Crystal & Symmetry & System & Theory & Remark & Result \\
\hline
Ni5ZnSe & P4/mmm & (112) surface & ML-DFT (r2SCAN) & - & surface energy σ 1.4 J/m2 \\
LaGaWO6 & P312 & - & ML-DFT (r2SCAN) & - & hole mass 3.1 m_0 \\
Fm-3m Xe(110) on Pm-3m SrTiO3(110) & - & - & ML-r2SCAN+rVV10 with HSE06 band edges & - & E$_{v}$(Xe) - E$_{v}$(SrTiO$_{3}$) -1.2 eV \\
Re(0001) bonded to SiO$_{2}$(0001) (quartz structure) & - & - & ML-r2SCAN+rVV10 & this method failed a lab check & reversible work per unit area to separate the interface into two free surfaces 0.3 J/m2 \\
HfW$_{2}$ in contact with AlGaN$_{2}$(000-1) & - & - & ML-r2SCAN with HSE06 band edges & this method failed a lab check & electron injection barrier 1.1 eV \\
rhombohedral LiVO$_{3}$ (10-14) surface & R3c & - & ML-DFT (r2SCAN) & - & VBM depth below vacuum 7.7 eV \\
Ag3AsTe2S2 & C2 & - & ML-r2SCAN+rVV10 & - & K$_{0}$ 42 GPa \\
monoclinic AgHgPS$_{4}$ (010) surface & Pc & - & ML-DFT (r2SCAN) & - & VBM depth below vacuum 6.1 eV \\
rhombohedral La$_{8}$Sb$_{3}$AsTe$_{4}$ & R-3m & - & ML-r2SCAN+rVV10 & - & bare plasma frequency ω$_{pl}$ 3.5 eV \\
PtTe/1L-MoS$_{2}$ junction & - & - & ML-r2SCAN+rVV10 with HSE06 band edges & this method failed a lab check & electron injection barrier 0.7 eV \\
monoclinic Ba$_{15}$Cu$_{3}$Sn$_{2}$O$_{21}$ & Cm & - & ML-r2SCAN and HSE06 & - & static dielectric constant 19 \\
hexagonal Pd$_{3}$Sn$_{2}$ (0001) surface & P6$_{3}$/mmc & - & an ML model of the study of adsorption in HSE06+D4 (starting from r2SCAN's structures) & - & H adsorption energy (HSE06+D4) -0.3 eV \\
tetragonal La$_{3}$MgAg$_{4}$ (212) surface & P4/mmm & - & ML-RPBE & - & *CO adsorption energy ΔE from RPBE -1.5 eV \\
monoclinic NdBi$_{3}$S$_{6}$ (010) surface & P2$_{1}$/m & - & ML-r2SCAN+rVV10 & 4f levels left out & VBM depth below vacuum 5.5 eV \\
orthorhombic P(010)/rhombohedral Cs$_{2}$O(0001) & - & - & ML-r2SCAN+rVV10 & this method failed a lab check & work per unit area to separate the interface into two free surfaces 0.4 J/m2 \\
cubic Bi$_{3}$Al$_{5}$O$_{12}$ & Ia-3d & - & ML-DFT (r2SCAN) & - & predicted band gap 3.6 eV \\
Mg2B24C & P-4n2 & Al on C's site & ML-hybrid DFT (HSE06) & further charges may be stable & charge-state transition level (+/0) referenced to the VBM 0.9 eV \\
trigonal PtIn$_{2}$Te$_{5}$ & P-3 & - & ML-r2SCAN, quasi-harmonic to first order & - & r²SCAN orientation-averaged coefficient of linear thermal expansion at 300 K 13 ×10⁻⁶ K⁻¹ \\
Cmcm BaPd(010) on P3221 SiO2(10-10) & - & - & ML-r2SCAN+rVV10 & this method failed a lab check & work per unit area to separate the interface into two free surfaces 2.3 J/m2 \\
cubic Mg$_{2}$AgIn & Fm-3m & - & ML-DFT (r2SCAN) & - & bare plasma frequency ω$_{pl}$ 7.7 eV \\
monoclinic Sc$_{8}$RuMo$_{7}$O$_{32}$ & Pm & - & ML-DFT (r2SCAN) & - & ΔE$_{f}$ -2.8 eV per atom \\
monoclinic K$_{4}$Rb$_{2}$Ga$_{6}$Sb$_{6}$O$_{21}$ & Cm & - & ML-r2SCAN+rVV10 & - & predicted band gap 3.6 eV \\
rhombohedral SrMn(SeS$_{4}$)$_{2}$ (2-1-112) surface & R-3 & from the bulk band edges & ML-hybrid DFT (HSE06) & - & VBM depth below vacuum 5.9 eV \\
body-centered cubic Mo & - & Ru as a dilute alloying solute & ML-DFT (r2SCAN) & - & heat of solution ΔH$_{sol}$ from the pure element 0.6 eV \\